AgBe2AlTe4 (Pmn21) was studied in an ML model of an optimally tuned hybrid with spin-orbit coupling, where its estimated band gap equals 2.65 eV.

Within ML-HSE06 hybrid DFT, monoclinic lead titanate (PbTiO₃) (Cm, monoclinic) is found to have an estimated band gap of 3.36 eV.

Within ML-HSE06 hybrid DFT, Nd3Yb3(BiO3)5 (P63mc) (remark: 4f levels left out) is found to have an estimated band gap of 0.22 eV.

tetragonal CaMgAg₄O₄ (P4bm, tetragonal) was studied in ML-HSE06 hybrid DFT, where its estimated band gap equals 1.60 eV.

monoclinic Cs₅Ca₁₀Br₂Cl₂F₂₁ (C2, monoclinic) was studied in ML-HSE06 hybrid DFT, where its estimated band gap equals 6.05 eV.

Within ML-HSE06 hybrid DFT, cubic Rh₂Cd₃Ge (Fd-3m, cubic) is found to have an estimated band gap of 0.00 eV.

Within ML-HSE06 hybrid DFT, monoclinic Ba₂SrIn₂As₄ (C2/m, monoclinic) is found to have an estimated band gap of 0.61 eV.

monoclinic K₁₅Sb₂TeO₁₈ (Cm, monoclinic) was studied in ML-HSE06 hybrid DFT, where its estimated band gap equals 1.86 eV.

Sc2SbAs2 (P4/mbm) was studied in ML-HSE06 hybrid DFT, where its estimated band gap equals 0.00 eV.

Within ML-HSE06 hybrid DFT, trigonal Bi₂Sb (P-3m1, trigonal) is found to have an estimated band gap of 0.00 eV.

orthorhombic Cd₃₁GeTe₂₄Se₈ (Cmm2, orthorhombic) was studied in ML-HSEsol, where its estimated band gap equals 0.99 eV.

Within ML-HSEsol, rhombohedral ZnBAsS (R3m, rhombohedral) is found to have an estimated band gap of 2.02 eV.

Ag4B4Te2Se3S3 (Pmmm) was studied in ML-HSE06 hybrid DFT, where its estimated band gap equals 1.56 eV.

Within ML-HSE06 hybrid DFT, orthorhombic FeTi₅Te₃ (Pnma, orthorhombic) is found to have an estimated band gap of 0.00 eV.

Within ML-HSE06 hybrid DFT, orthorhombic Rb₃SnO₂ (Pnnm, orthorhombic) is found to have an estimated band gap of 0.94 eV.

Within ML-GW (G₀W₀@r²SCAN), orthorhombic Sc₂OSe₂ (Pnma, orthorhombic) is found to have an estimated band gap of 2.46 eV.

orthorhombic Ca₂ZrS₄ (Pnma, orthorhombic) was studied in ML-HSE06 with spin-orbit coupling, where its estimated band gap equals 3.12 eV.

Within ML-HSE06 hybrid DFT, Cs2OH4 (P42/mnm) is found to have an estimated band gap of 4.48 eV.

MgMoO4 (P2/c) was studied in ML-GW (G₀W₀@r²SCAN), where its estimated band gap equals 4.36 eV.

Within an ML model of an optimally tuned hybrid with spin-orbit coupling, hexagonal selenium diiodide (SeI₂) (P6₃mc, hexagonal) is found to have an estimated band gap of 1.78 eV.

Within ML-HSE06 hybrid DFT, monoclinic Ra₂SrNb₂O₈ (P2₁, monoclinic) is found to have an estimated band gap of 5.61 eV.

Na2H2Se (C2/c) was studied in ML-DD-r²SCANH with spin-orbit coupling, where its estimated band gap equals 5.54 eV.

orthorhombic InSe₂ (Immm, orthorhombic) was studied in ML-HSE06 hybrid DFT, where its estimated band gap equals 0.53 eV.

Within ML-HSE06 hybrid DFT, monoclinic Ce₂Cu₂Cd (C2/m, monoclinic) is found to have an estimated band gap of 0.00 eV.

rhombohedral TiMo₇S₁₆ (R3m, rhombohedral) was studied in ML-HSE06+D3, where its estimated band gap equals 0.24 eV.

Within ML-HSE06 hybrid DFT, rhombohedral BaAl₂Te₂SeS (R3m, rhombohedral) is found to have an estimated band gap of 2.67 eV.

Within ML-HSE06+D3, rhombohedral CsP₄ (R-3m, rhombohedral) is found to have an estimated band gap of 1.82 eV.

hexagonal KSc₃Ge₂O₉ (P6₃/mmc, hexagonal) was studied in ML-HSE06 hybrid DFT, where its estimated band gap equals 5.55 eV.

monoclinic AgC₂N₅ (P2₁/c, monoclinic) was studied in ML-HSE06 hybrid DFT, where its estimated band gap equals 4.25 eV.

Within ML-HSE06 hybrid DFT, monoclinic Ba₂Ti₆O₁₁N₂ (Cm, monoclinic) is found to have an estimated band gap of 3.18 eV.

Within ML-HSE06 hybrid DFT, Sc3PS2 (P-3m1) is found to have an estimated band gap of 0.00 eV.

NaHgPO4 (Fdd2) was studied in ML-HSE06 hybrid DFT, where its estimated band gap equals 3.43 eV.